Surrogate-model predictions

At the ML-predicted r2SCAN+rVV10 level, Sc2C(01-11) [P-3m1] on RuSi(100) [P213] (remark: this method failed a lab check: work of separation) shows a work of separation (WoS) of 3.46 J/m^2. According to ML-predicted r2SCAN+rVV10, ZrRu(110) [Pm-3m] on InGaO3(10-12) [P63/mmc] (remark: this method failed a lab check: work of separation) has a work of separation (WoS) of 3.34 J/m^2. At the ML-predicted r2SCAN+rVV10 level, Cr3C2(001) [Pnma] on Ba2ZrS4(001) [I4/mmm] (remark: this method failed a lab check: work of separation) shows a work of separation (WoS) of 1.64 J/m^2. At the ML-predicted r2SCAN+rVV10 level, GaN(10-10) [P63mc] on CaSnO3(01-12) [R-3] shows a work of separation (WoS) of 1.39 J/m^2. According to ML-predicted r2SCAN+rVV10, TaIr3(110) [Pm-3m] on TaB(010) [Cmcm] has a work of separation (WoS) of 5.7 J/m^2. According to ML-predicted r2SCAN+rVV10, P21/c TaON(100) on P-3m1 BaMg2P2(0001) has a work of separation (WoS) of 1.03 J/m^2. According to ML-predicted r2SCAN+rVV10, I4/mmm In(001) on P-62m Pd2Ge(10-10) has a work of separation (WoS) of 2.14 J/m^2. At the ML-predicted r2SCAN+rVV10 level, F-43m TmNiSb(100) on P42/mnm GeO2(100) shows a work of separation (WoS) of 1.57 J/m^2.